Machine-learning estimates, not calculations

{"compound": "β-Mo2N(001)/hexagonal VP(10-10)", "method": "estimated r2SCAN+rVV10", "W_sep [J m⁻²]": 3}
{"compound": "antifluorite Rh2P(110)/tetragonal CuInS2(103)", "method": "estimated r2SCAN+rVV10", "remark": "this method failed a lab check: work of separation", "W_sep [J m⁻²]": 1.64}
{"compound": "bcc Ta(110)/tetragonal CoSn2(110)", "method": "estimated r2SCAN+rVV10", "W_sep [J m⁻²]": 3.28}
{"compound": "Fm-3m ThGe(100) on Pm-3m NbRh3(100)", "method": "estimated r2SCAN+rVV10", "W_sep [J m⁻²]": 3.71}
{"compound": "tetragonal W5Si3(100)/hexagonal Nb3S4(10-10)", "method": "estimated r2SCAN+rVV10", "W_sep [J m⁻²]": 2.13}
{"compound": "hexagonal NiSb(0001)/cubic ZrC(100)", "method": "estimated r2SCAN+rVV10", "W_sep [J m⁻²]": 3.02}
{"compound": "Fm-3m Co2MnGa(110) on P63/m Ti3Se4(10-10)", "method": "estimated r2SCAN+rVV10", "W_sep [J m⁻²]": 1.89}
{"compound": "rutile RuO2(110)/orthorhombic FeB(110)", "method": "estimated r2SCAN+rVV10", "W_sep [J m⁻²]": 3.04}
{"compound": "Fm-3m Pd(100) on Pbcn Mo2C(101)", "method": "estimated r2SCAN+rVV10", "W_sep [J m⁻²]": 4.2}
{"compound": "P213 PdGa(100) on C2/c BiVO4(010)", "method": "estimated r2SCAN+rVV10", "remark": "this method failed a lab check: work of separation", "W_sep [J m⁻²]": 1.07}
{"compound": "cubic ErSb(100)/orthorhombic ZrSi(010)", "method": "estimated r2SCAN+rVV10", "W_sep [J m⁻²]": 1.38}
{"compound": "tetragonal TiAl(001)/tetragonal Cu2ZnSiTe4(001)", "method": "estimated r2SCAN+rVV10", "remark": "this method failed a lab check: work of separation", "W_sep [J m⁻²]": 2.94}
{"compound": "P63/mcm Y5Si3(0001) on P63/mcm Zr5Al3C(0001)", "method": "estimated r2SCAN+rVV10", "W_sep [J m⁻²]": 3}
{"compound": "rhombohedral RbHoS2(10-14)/orthorhombic CaCl2(110)", "method": "estimated r2SCAN+rVV10", "W_sep [J m⁻²]": 0.65}
{"compound": "Pmmn Cu3Sn(100) on P63/mmc Er(10-10)", "method": "estimated r2SCAN+rVV10", "W_sep [J m⁻²]": 2.77}
{"compound": "hexagonal Cd(0001)/bcc Nb(110)", "method": "estimated r2SCAN+rVV10", "W_sep [J m⁻²]": 2.55}